Machine-learning estimates, not calculations

| Compound | Space group | Case | Theory | Remark | Result |
|---|---|---|---|---|---|
| ZrO2 | P42/nmc | vanadium migration by the interstitial mechanism, tetragonal, charge +3 | ML-predicted hybrid DFT (HSE06) | - | migration barrier 2.16 eV |
| wurtzite ZnO | P63mc, No. 186 | Cu–Te complex (Cu_Zn–Te_O) | ML-predicted hybrid DFT (HSE06) | - | binding energy Eb ((Cu_Zn-Te_O)^{+3} formed from Cu_Zn^{+1} + Te_O^{+2}, energy released on pairing) 0.82 eV |
| zincblende Si0.5Ge0.5 | - | C–Na complex (C_Si–Na_i), ordered mixed crystal | ML-predicted hybrid DFT (HSE06) | - | binding energy Eb (neutral pair from neutral constituents, energy released on pairing) -0.04 eV |
| c-In2O3 | - | As–Ti complex (As_In–Ti_In) | estimated hybrid DFT (HSE06) | shallow levels aren't counted | (+3/+1) CTL above the VBM 2 eV |